Surrogate-model predictions

Rh(001) on B-ended MoB2(0001) (rhombohedral MoB2 structure) / estimated r2SCAN+rVV10 (remark: this method has passed no lab check, and failed one on pairs that react) / interface separation energy 5.15 J m⁻²
L21 Co2FeAl (110)/tetragonal Pt3Ge (101) stack / estimated r2SCAN+rVV10 / work of separation per unit area 3.68 J m⁻²
Hf (0001)/LaScO3 (100) interface / estimated r2SCAN+rVV10 (remark: this method failed a lab check: a work of adhesion's change between two substrates) / interface separation energy 2.19 J m⁻²
Pm-3m BaNbO3(100) on I-4 ZnIn2Se4(001) / estimated r2SCAN+rVV10 (remark: this method failed a lab check: work of separation) / work of separation per unit area 1.58 J m⁻²
Au(001) on RuO2(101) (rutile structure) / estimated r2SCAN+rVV10 (remark: this method has passed no lab check, and failed one on pairs that react) / interface separation energy 1.24 J m⁻²
tetragonal TaO2 (100)/orthorhombic RuGa2 (111) stack / estimated r2SCAN+rVV10 (remark: this method failed a lab check: work of separation) / work of separation per unit area 1.68 J m⁻²
fcc Au (100)/monoclinic Nb2Se3 (10-1) stack / estimated r2SCAN+rVV10 / work of separation per unit area 0.98 J m⁻²
hexagonal Sr (10-11)/hexagonal PtSn (10-10) stack / estimated r2SCAN+rVV10 / work of separation per unit area 1.99 J m⁻²
cubic LaPb3 (100)/tetragonal Nb21S8 (100) stack / estimated r2SCAN+rVV10 / work of separation per unit area 2.05 J m⁻²
Pm-3n Nb3Au(110) on F-43m GaSb(110) / estimated r2SCAN+rVV10 (remark: this method failed a lab check: work of separation) / work of separation per unit area 2.71 J m⁻²
orthorhombic NbB (001)/TiSi2 (010) (Fddd) stack / estimated r2SCAN+rVV10 / work of separation per unit area 3.99 J m⁻²
fcc Pt (110)/trigonal SrMg2As2 (10-11) stack / estimated r2SCAN+rVV10 (remark: this method failed a lab check: work of separation) / work of separation per unit area 2.49 J m⁻²
cubic YMg (110)/cubic NiAl (110) stack / estimated r2SCAN+rVV10 / work of separation per unit area 2.51 J m⁻²
fcc Pt (100)/cubic Co2MnSi (211) stack / estimated r2SCAN+rVV10 / work of separation per unit area 4.63 J m⁻²
orthorhombic Cu2GeTe3 (101)/bcc Nb (110) stack / estimated r2SCAN+rVV10 / work of separation per unit area 2.72 J m⁻²
C2/m TaSb2(20-1) on Pnma TiSi(110) / estimated r2SCAN+rVV10 / work of separation per unit area 1.67 J m⁻²
P4/mbm KAlF4(001) on Cmcm CaSO4(010) / estimated r2SCAN+rVV10 / work of separation per unit area 0.19 J m⁻²
orthorhombic RuSb2 (010)/cubic GaSb (100) stack / estimated r2SCAN+rVV10 / work of separation per unit area 1.19 J m⁻²
ε-GaSe (0001)/rhombohedral NaLuS2 (0001) stack / estimated r2SCAN+rVV10 / work of separation per unit area 0.25 J m⁻²
tetragonal SrGa4 (103)/orthorhombic Rh2O3 (010) stack / estimated r2SCAN+rVV10 (remark: this method failed a lab check: work of separation) / work of separation per unit area 2.56 J m⁻²
Fd-3m Ti2C(100) on Pm-3m UO3(100) / estimated r2SCAN+rVV10 (remark: this method failed a lab check: work of separation) / work of separation per unit area 4.76 J m⁻²
orthorhombic Zr2Se (110)/orthorhombic Ba2ZnAs2 (010) stack / estimated r2SCAN+rVV10 (remark: this method failed a lab check: work of separation) / work of separation per unit area 1.22 J m⁻²
Im-3m Li(110) on Fm-3m RbI(110) / estimated r2SCAN+rVV10 (remark: this method failed a lab check: work of separation) / work of separation per unit area 0.31 J m⁻²
trigonal Ti3O (10-10)/α-Ti3SiC2 (0001) stack / estimated r2SCAN+rVV10 / work of separation per unit area 3.85 J m⁻²
tetragonal CuAu (110)/rhombohedral RbErS2 (0001) stack / estimated r2SCAN+rVV10 (remark: this method failed a lab check: work of separation) / work of separation per unit area 0.37 J m⁻²
tetragonal TiGa3 (001)/orthorhombic CuTe (001) stack / estimated r2SCAN+rVV10 / work of separation per unit area 1.06 J m⁻²
orthorhombic Ta5B6 (010)/tetragonal Ni2B (101) stack / estimated r2SCAN+rVV10 / work of separation per unit area 5.73 J m⁻²
hexagonal NiAs (10-11)/trigonal Ag2F (10-10) stack / estimated r2SCAN+rVV10 / work of separation per unit area 1.74 J m⁻²
hexagonal Ru7B3 (0001)/trigonal MgBr2 (0001) stack / estimated r2SCAN+rVV10 (remark: this method failed a lab check: work of separation) / work of separation per unit area 0.66 J m⁻²
P63/mmc Ti2AlC(0001) on R-3m KErTe2(10-14) / estimated r2SCAN+rVV10 (remark: this method failed a lab check: work of separation) / work of separation per unit area 1.69 J m⁻²
wurtz-stannite AgCd2GaS4 (100)/tetragonal ZnGeAs2 (110) stack / estimated r2SCAN+rVV10 / work of separation per unit area 0.65 J m⁻²
Im-3m V(100) on Ia-3 Dy2O3(110) / estimated r2SCAN+rVV10 (remark: this method failed a lab check: work of separation) / work of separation per unit area 2.19 J m⁻²